Read every value below as a machine-learned estimate of what the stated method would give, not as a calculation or measurement. Some random noise has been added.

For an overlayer of Co(0001) on Ti-ended Ti5Si3(0001) (Mn5Si3 structure) with Cl impurities at 1.3e15 cm⁻² at the buried interface (remark: this method has passed no lab check, and failed one on pairs that react), the ML-estimated r2SCAN+rVV10 impurity-modified work of separation is 1.1 J/m2.
The ML-estimated r2SCAN relaxed separation energy per unit area for Cr(110) bonded to ZrN(110) (rock salt structure) with 1.4e15 B atoms per square centimetre in between (remark: not checked against measurements) is 4.2 J/m2.
As for an interface holding B at an areal density of 4.9 nm^-2 between Al(111) and AlF3(01-12) (rhombohedral trifluoride structure) (remark: not checked against measurements), the relaxed separation work with ML-estimated r2SCAN comes out at 0.7 J/m².
What does ML-estimated r2SCAN+rVV10 give for the relaxed work of adhesion of Sn(100) in contact with ZnWO4(010) (wolframite structure) across an interface containing 4.4 atoms/nm² of Cr (remark: this method failed a lab check: a work of adhesion's change between two substrates)? 0.68 J/m².
We consider Tl(0001) bonded to OsB2(110) (ruthenium diboride structure) with an amount of S equivalent to 1.42 ML in between (remark: this method has passed no lab check, and failed one on pairs that react), for which the ML-estimated r2SCAN+rVV10 work of adhesion (energy per area to part the interface into relaxed surfaces, leaving the impurity where the energy is lower) is 1.11 J/m².
In ML-estimated r2SCAN+rVV10, the relaxed separation work (lower of the values for leaving the impurity on the film or on the substrate) associated with the Pb(111)/Ti-ended Ti2AlC(0001) (211 MAX structure) interface with 9.7 N atoms per square nanometre (remark: this method has passed no lab check, and failed one on pairs that react) is 1.3 J/m².
For the interface between Fe(110) and Al-ended γ-LiAlO2-type LiAlO2(101) containing O at a dose of 1.2e15 cm^-2 (remark: not checked against measurements), we find the ML-estimated r2SCAN relaxed work of separation to be 0.6 J/m2.
Density functional theory with ML-estimated r2SCAN+rVV10 puts the work of separation (relaxed separated slabs minus the joined interface, per unit area, with the impurity on its preferred side) for LiYF4(101) (scheelite structure) coated with Nb(110), with 13.1 atoms of Cl per square nanometre at the boundary (remark: this method failed a lab check: a work of adhesion's change between two substrates) at about 0.4 J/m².
For Bi(0001) on MoN-ended δ-MoN-type MoN(11-20) with an amount of N equivalent to 0.86 ML where the two meet (remark: this method has passed no lab check, and failed one on pairs that react), the relaxed work of adhesion at the ML-estimated r2SCAN+rVV10 level of theory is 0.8 J/m2.
Turning to Mo(110) in contact with BaO-ended cubic perovskite-type BaTiO3(001) across an interface containing C at an areal density of 4.7 nm^-2 (remark: not checked against measurements), the ML-estimated r2SCAN impurity-modified work of separation amounts to 0.89 J/m2.
ML-estimated r2SCAN+rVV10 puts the relaxed separation work for TiN(001) (rock salt structure) coated with Pd(001), with 2.8e14 H atoms per square centimetre at the boundary (remark: this method has passed no lab check, and failed one on pairs that react) at about 2.65 J/m².
In the ML-estimated r2SCAN+rVV10 description of the Mo(110)/CrB-type NbB(010) stack with C at an areal density of 13.2 nm^-2 between the layers (remark: this method has passed no lab check, and failed one on pairs that react), the interfacial work of separation (both surfaces relaxed, impurity retained by the one that binds it more strongly) is 4.3 J/m².
